{"formula": "Cu(001)/Sn-terminated SrSnO₃(010) interface", "xc": "ML-r2SCAN+rVV10", "remark": "this method failed a lab check", "work of separation [J/m2]": 1.74}